Within ML-r2SCAN meta-GGA, cubic Os$_{3}$ReV$_{12}$ in Fm-3, no. 202 is found to have a density of states at the Fermi level of 0.64 per eV per atom.